Estimates, from a fitted model

# ML-estimated forbidden gap [eV]; ML-estimated formation enthalpy [eV/atom]
Ba$_{1.5}$Sr$_{0.5}$MgSi$_{2}$O$_{7}$ 6.5 -3.34
Na$_{5}$Ta$_{0.02}$Au$_{0.98}$Se$_{12}$ 1.5 -0.56
P$_{0.2}$As$_{0.8}$ 0.36 0.00
Ca$_{2}$NCl$_{0.95}$Br$_{0.05}$ 3.1 -1.80
Zn$_{0.89}$Mn$_{0.11}$Te 2.3 -0.57
LaCN$_{2}$Br 4.2 -1.29
Sr$_{8}$Sb$_{4}$H$_{2}$O 1.2 -1.32
V$_{2}$BaO$_{7}$ 2.6 -2.56
orthorhombic BaIBr$_{0.1}$Cl$_{0.9}$ (Pnma, no. 62) 5.8 -2.56
Se$_{0.8}$S$_{0.2}$ 2.0 0.00
AgNbK$_{2}$Se$_{4}$ 2.2 -0.98
cubic Co$_{6}$MnO$_{8}$ (Fm$\bar{3}$m, no. 225) 1.9 -1.43
NbPS$_{4}$ 1.7 -0.68
MnF$_{1.9}$Cl$_{0.1}$ 9.0 -2.91
GaNaSiSe$_{4}$ 3.0 -0.85
RbBi$_{2}$S$_{4}$ 1.3 -0.60
Cs$_{2}$HgSe$_{2}$H$_{4}$S$_{2}$ 2.5 -0.57
Na2NiAg2Te3 0.78 -0.45
LiTb2AgSe4 1.8 -1.63
SnAsSe 0.8 -0.26
CuMnY$_{2}$O$_{6}$ 1.5 -2.76
CdNa$_{2}$Si$_{2}$S$_{6}$ 3.3 -1.04
CsRb(TiSe4)2 1.3 -1.03
AgHgS$_{0.95}$Se$_{0.05}$I 2.1 -0.27